Estimates, from a fitted model

Columns: ML-estimated band-gap energy [electron volts]; ML-estimated enthalpy of formation [eV/atom]; ML-estimated fusion temperature [K]; ML-estimated thermal conductivity [W/(cm K)]; ML-estimated modulus of rigidity [GPa]
InScS3, 2.1, -1.45, 1428, 0.0264, 22.9
Ba4Br6Se, 4.6, -2.53, 1228, 0.0071, 13.7
Sr2Rb8IrO8, 1.0, -1.68, 1103, 0.0105, 15.6
H3O6RbS2, 6.6, -1.33, 471, 0.0121, 8.4
Ag2SiTe3, 0.9, -0.13, 859, 0.00408, 12.1
Imma La5Cu6.33Se0.6S6.4O4, 2.1, -1.98, 1519, 0.0133, 40.8
Cd2InS6Ta, 1.7, -0.85, 1251, 0.0099, 23.5
CdIn1.8Ga0.2S4, 2.4, -0.80, 1343, 0.0256, 24.1